Formula & Symmetry & Theory & ΔH$_f$ [eV per atom] \\
\hline
Bi$_2$SeS$_2$ & #150 & ML-rev-vdW-DF2 & -0.36 \\